Calculated results with some random noise added

With approximate HSE06 hybrid DFT, we obtain for the B-B pair (BN–BN) in h-BN (remark: B_N(+1) may not be converged) a complex binding energy (> 0 is attractive) for (B_N-B_N)^+1 from B_N^0 + B_N^+1 of 2.8 eV.
With approximate HSE06 hybrid DFT, we obtain for the C-Fe pair (C_Si–Fe_i) in diamond cubic Si a complex binding energy (> 0 is attractive) for n-type limit, EF = Ec of 0.29 eV.